ML estimates for possibly hypothetical materials (not first-principles results)

1. CoAl(110) on LiTaO3(11−20) (lithium niobate structure): ML-r2SCAN+rVV10 with HSE06 band edges barrier height ΦBn 1.31 eV
2. Mo (110) on β-silicon nitride-type Si3N4 (10−10): ML-r2SCAN+rVV10 with HSE06 band edges barrier height ΦBn 3.24 eV